β-Ga$_2$O$_3$/β-Al$_{1.25}$Ga$_{0.75}$O$_3$ heterojunction on a (−201) β-Al$_{0.75}$In$_{0.25}$GaO$_3$ substrate by an ML model of a dielectric-dependent hybrid+SOC (remark: this method failed a lab check) => electron barrier from β-Ga$_2$O$_3$ into β-Al$_{1.25}$Ga$_{0.75}$O$_3$ 1.0 eV
β-AlGaO$_3$/β-Al$_{0.75}$In$_{0.25}$GaO$_3$ heterojunction on a (001) β-AlIn$_{0.25}$Ga$_{0.75}$O$_3$ substrate by an ML model of a dielectric-dependent hybrid+SOC (remark: this method failed a lab check) => electron barrier from β-AlGaO$_3$ into β-Al$_{0.75}$In$_{0.25}$GaO$_3$ -0.5 eV
Ba$_{0.5}$Pb$_{0.5}$ZrO$_3$/LaScO$_3$ heterojunction on a (001) Ba$_{0.5}$Sr$_{0.5}$ZrO$_3$ substrate by an ML model of a dielectric-dependent hybrid+SOC (remark: this method failed a lab check) => electron barrier from Ba$_{0.5}$Pb$_{0.5}$ZrO$_3$ into LaScO$_3$ 1.3 eV
CaSnO3/LaAl0.5Lu0.5O3 on BaSn0.75Ge0.25O3(001) by an ML model of a dielectric-dependent hybrid+SOC (remark: this method failed a lab check) => electron barrier from CaSnO$_3$ into LaAl$_{0.5}$Lu$_{0.5}$O$_3$ 2.8 eV
β-Al0.75In0.25GaO3/β-Al0.5Ga1.5O3 on β-Al0.25Ga1.75O3(−201) by an ML model of a dielectric-dependent hybrid+SOC (remark: this method failed a lab check) => electron barrier from β-Al$_{0.75}$In$_{0.25}$GaO$_3$ into β-Al$_{0.5}$Ga$_{1.5}$O$_3$ -0.2 eV
β-Al0.75Ga1.25O3/β-Al1.25In0.25Ga0.5O3 on β-Al1.25Ga0.75O3(001) by an ML model of a dielectric-dependent hybrid+SOC (remark: this method failed a lab check) => electron barrier from β-Al$_{0.75}$Ga$_{1.25}$O$_3$ into β-Al$_{1.25}$In$_{0.25}$Ga$_{0.5}$O$_3$ -0.1 eV
BiScO$_3$/Ba$_{0.5}$Pb$_{0.5}$Hf$_{0.75}$Ti$_{0.25}$O$_3$ heterojunction on a (001) LaScO$_3$ substrate by an ML model of a dielectric-dependent hybrid+SOC (remark: this method failed a lab check) => electron barrier from BiScO$_3$ into Ba$_{0.5}$Pb$_{0.5}$Hf$_{0.75}$Ti$_{0.25}$O$_3$ 0.0 eV
β-Al$_{0.25}$In$_{0.5}$Ga$_{1.25}$O$_3$/β-AlIn$_{0.5}$Ga$_{0.5}$O$_3$ heterojunction on a (−201) β-In$_{0.5}$Ga$_{1.5}$O$_3$ substrate by an ML model of a dielectric-dependent hybrid+SOC (remark: this method failed a lab check) => electron barrier from β-Al$_{0.25}$In$_{0.5}$Ga$_{1.25}$O$_3$ into β-AlIn$_{0.5}$Ga$_{0.5}$O$_3$ 0.3 eV
Ba0.5Pb0.5Hf0.25Sn0.75O3/Ba0.5Pb0.5Hf0.75Ti0.25O3 on PbZr0.75Sn0.25O3(001) by an ML model of a dielectric-dependent hybrid+SOC (remark: this method failed a lab check) => electron barrier from Ba$_{0.5}$Pb$_{0.5}$Hf$_{0.25}$Sn$_{0.75}$O$_3$ into Ba$_{0.5}$Pb$_{0.5}$Hf$_{0.75}$Ti$_{0.25}$O$_3$ -0.1 eV
Ca$_{0.5}$Pb$_{0.5}$SnO$_3$/NaSbO$_3$ heterojunction on a (001) Ba$_{0.5}$Sr$_{0.5}$TiO$_3$ substrate by an ML model of a dielectric-dependent hybrid+SOC (remark: this method failed a lab check) => electron barrier from Ca$_{0.5}$Pb$_{0.5}$SnO$_3$ into NaSbO$_3$ -1.9 eV
PbHf$_{0.75}$Sn$_{0.25}$O$_3$/BaSn$_{0.5}$Ge$_{0.5}$O$_3$ heterojunction on a (001) GdScO$_3$ substrate by an ML model of a dielectric-dependent hybrid+SOC (remark: this method failed a lab check) => electron barrier from PbHf$_{0.75}$Sn$_{0.25}$O$_3$ into BaSn$_{0.5}$Ge$_{0.5}$O$_3$ -2.1 eV
PbZrO$_3$/PbSnO$_3$ heterojunction on a (001) Ca$_{0.5}$Pb$_{0.5}$Zr$_{0.5}$Hf$_{0.5}$O$_3$ substrate by an ML model of a dielectric-dependent hybrid+SOC (remark: this method failed a lab check) => electron barrier from PbZrO$_3$ into PbSnO$_3$ -0.7 eV
SrGeO3/PbSnO3 on KTaO3(001) by an ML model of a dielectric-dependent hybrid+SOC (remark: this method failed a lab check) => electron barrier from SrGeO$_3$ into PbSnO$_3$ 1.5 eV
BiAl0.5Lu0.5O3/SrTi0.75Ge0.25O3 heterojunction (substrate: LaScO3(001)) by an ML model of a dielectric-dependent hybrid+SOC (remark: this method failed a lab check) => electron barrier from BiAl$_{0.5}$Lu$_{0.5}$O$_3$ into SrTi$_{0.75}$Ge$_{0.25}$O$_3$ -0.3 eV
PbZr$_{0.25}$Ti$_{0.75}$O$_3$/SrSnO$_3$ heterojunction on a (001) Ba$_{0.5}$Sr$_{0.5}$Hf$_{0.75}$Ti$_{0.25}$O$_3$ substrate by an ML model of a dielectric-dependent hybrid+SOC (remark: this method failed a lab check) => electron barrier from PbZr$_{0.25}$Ti$_{0.75}$O$_3$ into SrSnO$_3$ 0.2 eV
KTaO$_3$/SrSnO$_3$ heterojunction on a (001) La$_{0.5}$Bi$_{0.5}$ScO$_3$ substrate by an ML model of a dielectric-dependent hybrid+SOC (remark: this method failed a lab check) => electron barrier from KTaO$_3$ into SrSnO$_3$ 0.2 eV